Machine-learning estimates, not calculations

According to ML-predicted r2SCAN+rVV10, the cubic BaMoO3(100)/AlB2-type ThNi2(0001) interface has an interfacial work of separation of 2.91 J m-2.